Note: every value here is a machine-learned estimate of the named method's result; none was calculated or measured. Some random noise has been added.

Our surrogate r2SCAN estimate of the relaxed work of separation for a layer of Pt3Sn(111) on a substrate of InTaO4(010) (wolframite type) with an amount of C equivalent to 1/3 ML sandwiched between them (remark: not checked against measurements) is about 1.16 J/m².
The table lists the surrogate r2SCAN segregation energy (energy change on moving the dopant from inside the semiconductor to its most stable interface site) for the S_i defect at the plane of contact between IrSn2 (relaxed from COD 9009019) and Si(110) (remark: an idealized interface) as -1.8 eV.
Surrogate r2SCAN | Sb substituting for Si at the Si(001) face beneath a layer of TaMoN (relaxed from COD 1525430) (remark: an idealized interface) | best-site segregation energy (interface minus semiconductor interior) | about -0.9 eV
For the Eb (energy released on pairing) for neutral pair from neutral constituents of the lithium-boron pair (Li_Ge–B_i) in α-Ge, surrogate HSE06 yields 4.40 eV.
The surrogate r2SCAN prediction for the segregation energy per atom (most stable interface position minus a position inside the semiconductor) of interstitial Cr at the interface of Hf0.5Zr0.5O1.45N0.36 on Si(001) (remark: an idealized interface; a learned potential made the glass) is -0.4 eV.
Method: surrogate HSE06; property: interstitial trapping energy; structure: one Li atom in an interstitial position attached to the CV cluster in Ge (remark: all defects neutral); value: about 2.34 eV.
This section concerns an interstitial Cr atom added to a vacancy with one As on neighbouring lattice sites in diamond-cubic Ge (remark: all defects neutral), whose interstitial trapping energy in surrogate HSE06 is 3.5 eV.
The surrogate HSE06 number for the complex binding energy for neutral pair from neutral constituents (> 0 is attractive) of a phosphorus dopant on a zinc site complexed with a hydrogen dopant on a tellurium site (P_Zn–H_Te) in zinc telluride is 2.2 eV.
Method: surrogate r2SCAN; property: interfacial segregation energy; structure: a single Mo interstitial at the PdGe (MnP type)/Si(001) interface (remark: an idealized interface); value: -1.9 eV.
The surrogate r2SCAN result for the segregation energy per dopant atom of P at a site normally held by Si at the interface that Si(110) forms with Pt2Sn3 (remark: an idealized interface) is about -1.0 eV.
At the surrogate HSE06 level, the binding energy Eb for neutral defects (energy cost of separating the pair) for a N self-interstitial adjacent to a vanadium-on-B substitution in hexagonal BN is about 4.1 eV.
Going by surrogate HSE06, the Eb for neutral pair from neutral constituents (> 0 is attractive) for N in an interstitial position neighboring substitutional Li in diamond-cubic Ge (Fd-3m, no. 227) should be 1.67 eV.
